Estimates, from a fitted model

For each compound: ML-estimated band gap energy [eV]; ML-estimated formation enthalpy [eV/atom]; ML-estimated bulk modulus [GPa]; ML-estimated characteristic Debye temperature [kelvin]; ML-estimated fusion temperature [K]
KF0.13Br0.87, 7.20 -2.10 16.9 180 960
AlCuTe6P2, 1.07 -0.18 29.5 160 790
Sb4I2O5, 2.47 -1.19 26.9 190 860
Rb2Hg3(GeTe4)2, 1.13 -0.39 17.1 120 750
Na6Mn8O11, 2.86 -1.95 87 460 1500
CsSr2Sb3O10, 3.58 -2.22 114 430 1700
SrAg2SiSe4, 1.60 -0.85 44.6 180 1200
KPr2NaSe4, 2.71 -1.92 36.9 220 1600
Lu0.9Gd0.1AsO4, 5.63 -2.69 149 420 1900
GaSnAsSe, 0.74 -0.42 40.3 220 1000
Ba2Ni2Sn3Pd3S13, 1.14 -0.83 45.3 240 1200
Bi0.9Sb1.1Se2.73S0.27, 0.90 -0.27 34.9 170 890
LiTi3Ag3Te4S4, 0.40 -0.84 47.8 200 1100
Gd0.95Er0.05V2BiO8, 2.67 -2.55 107 340 1500
Li2Fe0.04Cr0.96O4 (Pnma), 2.07 -2.06 47.2 430 990
NaIn(VO3)4, 2.56 -2.29 52 370 1100
Sr2V2Se2.4Bi0.6O15, 2.71 -1.93 59 330 1100
Ag4Cu0.3Fe0.7F5, 2.34 -1.36 74 210 840
Ba2Mn2SbClO5, 2.55 -2.39 63 280 1500
Sn0.99Ga0.01S2, 2.20 -0.52 29.5 230 1000
K4Ge(ClS3)4, 2.54 -0.79 12.8 190 520
NiO0.7F0.3, 3.71 -1.39 165 500 1900
Ca3La6Ta4O22, 4.46 -3.56 131 410 2300
AgAuSe4 (P21/m), 0.67 -0.08 37.1 180 830
Sr2.98Ba0.02La2Co4O12, 1.24 -2.44 131 420 1800
Se0.01W0.99O3, 2.80 -2.17 115 400 1700
EuSrSiO4, 2.90 -3.41 95 400 1900
RhAsS4 (C2/m), 1.37 -0.36 39.5 280 980
Si0.25Mg0.75Cl2, 5.54 -1.92 21.4 260 700
Cu2Zn0.8Cd0.2SnS4, 1.47 -0.58 70 300 1300
Ti0.98Ba0.02NiW0.028O3, 2.48 -2.47 189 590 1900
SrLi(AlS2)3, 4.11 -1.62 40.1 340 1400